compound & space group & functional & remark & result \\
\hline
film of CaO (100) on AgScSe$_{2}$ (0001) & - & ML-r2SCAN+rVV10 & this method failed a lab check & interfacial work of separation 0.89 J/m² \\
Cmc21 Gd3GaO6(110) on Pnma La2TiO5(100), fit 3 & - & ML-r2SCAN+rVV10 with HSE06 band edges & 4f levels left out & ΔE$_{v}$ (Gd$_{3}$GaO$_{6}$ relative to La$_{2}$TiO$_{5}$) 0.20 eV \\
SrMg5Ti5S16 & P-42m & ML-r2SCAN meta-GGA & - & predicted VBM–CBM gap 0.98 eV \\
NaCO2 & Imm2, orthorhombic & ML-r2SCAN meta-GGA & without LO-TO splitting & ω$_{max}$(Γ) 1685 1/cm \\